Estimates, from a fitted model

Worth remembering: ErV2FeO8 has an ML-estimated bandgap of 2.14 eV.
Worth remembering: Ba4Cr2Te2Se5 has an ML-estimated bandgap of 1.02 eV.
Worth remembering: Mn0.1SbSe0.9Br has an ML-estimated bandgap of 1.35 eV.
Worth remembering: Mn0.3Mg0.7ReO4 has an ML-estimated bandgap of 1.90 eV.
Worth remembering: Sb1.95Cu0.05S3 has an ML-estimated bandgap of 1.78 eV.
Worth remembering: Li2Se6SnTe [#146] has an ML-estimated bandgap of 1.20 eV.
Worth remembering: Zr1.9La0.1Te4Br2O11 has an ML-estimated bandgap of 4.55 eV.
Worth remembering: RbGeAs2S6 has an ML-estimated bandgap of 2.39 eV.
Worth remembering: Pb3P1.9Ba0.1S8 has an ML-estimated bandgap of 2.36 eV.
Worth remembering: C0.42N0.58 has an ML-estimated bandgap of 4.54 eV.
Worth remembering: CaZnO2 has an ML-estimated bandgap of 4.12 eV.
Worth remembering: Rb3Cr1.31As0.69Br9 has an ML-estimated bandgap of 2.06 eV.
Worth remembering: NaVMn2O6 has an ML-estimated bandgap of 1.80 eV.
Worth remembering: Rb2SnCl5.7Br0.3 has an ML-estimated bandgap of 4.03 eV.
Worth remembering: Mn17Se15 has an ML-estimated bandgap of 2.49 eV.